Predictions of a model fitted to DFT

MgBr2 (0001) grown on ZnO (10-10) was studied in ML-r²SCAN+rVV10 with HSE06 band edges, where its ΔEv (MgBr2 relative to ZnO) equals -1.26 eV. Within ML-r²SCAN+rVV10 with HSE06 band edges, F-43m ScPdSb(110) on P63mc InN(10-10) is found to have a ΔEv (ScPdSb relative to InN) of 1.54 eV. KCl (100) grown on Cu2O (110) was studied in ML-r²SCAN+rVV10 with HSE06 band edges, where its ΔEv (KCl relative to Cu2O) equals -3.41 eV. CaF2 (110) grown on KPrO2 (10-14) was studied in ML-r²SCAN+rVV10 with HSE06 band edges (remark: 4f levels left out), where its ΔEv (CaF2 relative to KPrO2) equals -3.45 eV. Within ML-r²SCAN+rVV10 with HSE06 band edges, C2/c Ta2O5(110) on I4/mmm Ba2SnO4(001) is found to have a ΔEv (Ta2O5 relative to Ba2SnO4) of -0.13 eV. K3Sb (0001) grown on Gd2O3 (110) was studied in ML-r²SCAN+rVV10 with HSE06 band edges (remark: 4f levels left out), where its ΔEv (K3Sb relative to Gd2O3) equals 2.94 eV. CaF2 (110) grown on GeSb2Te4 (0001) was studied in ML-r²SCAN+rVV10 with HSE06 band edges, where its ΔEv (CaF2 relative to GeSb2Te4) equals -4.35 eV. ZnSe (111)A grown on SrZnF4 (112) was studied in ML-r²SCAN+rVV10 with HSE06 band edges, where its ΔEv (ZnSe relative to SrZnF4) equals 4.71 eV. AgBr (100) grown on Dy2O2Te (103) was studied in ML-r²SCAN+rVV10 with HSE06 band edges (remark: 4f levels left out), where its ΔEv (AgBr relative to Dy2O2Te) equals -1.16 eV. Within ML-r²SCAN+rVV10 with HSE06 band edges, CsCl (110) grown on K2Pt (110), lattice match 2 is found to have a ΔEv (CsCl relative to K2Pt) of -3.45 eV. OsAs2 (010) grown on LaOF (100), lattice match 3 was studied in ML-r²SCAN+rVV10 with HSE06 band edges, where its ΔEv (OsAs2 relative to LaOF) equals 1.57 eV. Within ML-r²SCAN+rVV10 with HSE06 band edges, MgCl2 (0001) grown on Bi4Ge3O12 (100) is found to have a ΔEv (MgCl2 relative to Bi4Ge3O12) of -1.04 eV.